| Compound | Symmetry | Case | Theory | Energy of formation [eV] |
|---|---|---|---|---|
| CuTe2 (copper ditelluride) | P-3m1 | neutral Te monovacancy (V_Te), Te-rich | ML-r²SCAN+rVV10 | 0.7 |